# Neural-network predictions for materials that may not exist

ML-r2SCAN+rVV10 shifted to the HSE06 gap gives C<sub>10</sub>H<sub>14</sub>O (space group #36) a ν<sub>d</sub> of 36.8.
ML-r²SCAN gives Ba<sub>2</sub>(OH)<sub>2</sub>IF (space group #156) an ab-plane hole mass of 1.42 m0.